Fm-3m Rh(100) on C2/c Bi2Se3O10(110) was studied in ML-r2SCAN+rVV10 with HSE06 band edges (remark: this method failed a lab check), where its φBn equals 1.79 eV.